# Output of a DFT surrogate (not simulated directly)

compound; space group; system; functional; remark; result
Rh₂Pt; Cmcm; -; ML-r2SCAN meta-GGA; -; optical reflectivity R at 450 nm 77 %
Ba3P14; P21/c; -; ML-r2SCAN shifted to the HSE06 gap; -; long-wavelength birefringence 0.07
Sr₂TeAl₂P₄; C2/m; -; ML-r2SCAN+rVV10 and r2SCAN; -; polaronic electron mass 0.5 m_0
Ca₃Ge₂Si₃O₁₂; I4₁/a; -; ML-r2SCAN+U; -; average phonon wavenumber 440 1/cm
Sr3Ir2Rh4; C2/m; -; ML-r2SCAN meta-GGA; -; C33 164 GPa
LuAlP₂; I4̄2d; P-on-Al antisite defect, defect formation energy minimized over growth conditions; ML-r2SCAN with HSE06 band edges; further charges may be stable; E_f(q = +2, EF = E_VBM) -0.4 eV
BIrO₃; C2/m; T = 300 K; ML-r2SCAN meta-GGA; -; tunnelling contribution as a percentage of thermal conductivity 0
POClF₄; I4cm; -; ML-r2SCAN+rVV10 shifted to the HSE06 gap; -; long-wavelength birefringence 0.24